# Machine-learning estimates for possibly hypothetical materials (not first-principles results)

ML-r2SCAN with HSE06 band edges run on CsHF2 (Pnc2), S on F's site (remark: further charges may be stable) finished: (−/0) CTL above the VBM = 4.81 eV
ML-HSE06 run on monoclinic zinc diphosphide (ZnP2) (P2_1/c, #14), C_P defect (remark: further charges may be stable) finished: (−/0) CTL above the VBM = 0.41 eV
ML-r2SCAN+rVV10 with HSE06 band edges run on tetragonal MgBeSn2As4 (I-4, #82), Al_Sn defect (remark: further charges may be stable) finished: (−/0) CTL above the VBM = 0.01 eV
ML-r2SCAN+rVV10 with HSE06 band edges run on cubic Zn3BeTe4 (P-43m, #215), Li_Be defect (remark: further charges may be stable) finished: (−/0) CTL above the VBM = 0.09 eV
ML-HSE06 run on orthorhombic ordered Mg0.5Zn0.5O (Pmc2_1, #26), N_O defect (remark: further charges may be stable) finished: (−/0) CTL above the VBM = 2.32 eV
ML-HSE06 run on Ruddlesden–Popper GTOS, Be_Ti defect (remark: further charges may be stable) finished: (−/0) CTL above the VBM = 0.00 eV
ML-PBE0 run on HfO2 (Pca21), La on Hf's site (remark: further charges may be stable) finished: (−/0) CTL above the VBM = 1.06 eV
ML-HSE06 run on Ba2AuN (P-3), N on Au's site (remark: further charges may be stable) finished: (−/0) CTL above the VBM = 0.83 eV